Values estimated by a neural network for known or invented materials (not simulated directly):

ML-r2SCAN meta-GGA run on SnPd2In (space group Fm-3m), In and Sn on each other's sites, charge: 0 finished: site-exchange energy for two neighboring atoms = 0.18 eV
ML-r2SCAN meta-GGA run on PtGeS (space group Pca2_1, No. 29) finished: static εr = 20.7
ML-r2SCAN meta-GGA run on TaPd3/Ge(111) finished: interface energy = 0.34 J/m^2
ML-r2SCAN meta-GGA run on Hf3Si2/4H-SiC(0001) finished: interface energy = 1.83 J/m^2
ML-r2SCAN+rVV10 run on RbLi2AgSe2 (space group I4/mmm, No. 139) finished: me* = 0.34 m_e
ML-r2SCAN+rVV10 run on a-Zr0.9Ti0.07La0.03O1.756N0.153 (remark: a learned potential made the glass) finished: Young's modulus = 139 GPa
ML-r2SCAN meta-GGA run on ScVO4 (space group P2/c, No. 13), (120) facet finished: E_vac − E_VBM = 7.57 eV
ML-HSE06 hybrid DFT run on RbCsMg2Bi2 (space group P4mm, No. 99) finished: estimated band gap = 0.90 eV